Rb3NaSn2S6 [C2/m] / ML-r2SCAN+rVV10 shifted to the HSE06 gap / birefringence at long wavelengths 0.090
SrLa2Te4 [Imma] / ML-r2SCAN+rVV10 shifted to the HSE06 gap / birefringence at long wavelengths 0.058